Estimates, from a fitted model

For each compound: ML-estimated bandgap [eV]; ML-estimated volume per atom [Å³]; ML-estimated Young's modulus [GPa]; ML-estimated melting point [kelvins]; ML-estimated Debye temperature [K]
MnAl2(SAs)2 is 1.62, 21.0, 66, 1406, 291
SiP1.6Ge0.4 (Pa-3, no. 205) is 1.22, 18.96, 111, 1271, 440
barium copper bismuth selenide BaCuBiSe3 is 1.03, 27.2, 52, 1123, 189
Nd2Se2.7N0.3 is 1.82, 25.4, 83, 1814, 235
BaLiSb0.8Nd0.2Se3 is 1.67, 27.6, 48.2, 1178, 205
Fe12As4O13 is 1.21, 11.98, 128, 1416, 398
I0.9Cl0.1 is 1.32, 42.5, 12.4, 349, 100
Tl2InGaTe3.2O0.8 is 1.02, 28.7, 33.7, 966, 142
terbium mercury selenide Tb2HgSe4 is 1.28, 27.6, 55, 1575, 177
AlAs0.27Sb0.73 is 1.60, 27.1, 83, 1367, 315
InHS2 is 2.95, 20.6, 37.6, 889, 231
manganese cadmium bromide Mn0.85Cd0.15Br2 is 4.42, 27.7, 25.0, 875, 159
cadmium tin telluride Cd4SnTe3 is 0.78, 31.8, 38.3, 937, 157
Al2CuSn2S7F2 is 1.83, 20.4, 62, 1042, 299
Cd4Te7Hg2Ge is 0.69, 32.3, 37.2, 929, 148
potassium cesium bismuth sulfide K0.85Cs0.15BiS2 is 1.31, 28.2, 51, 1111, 210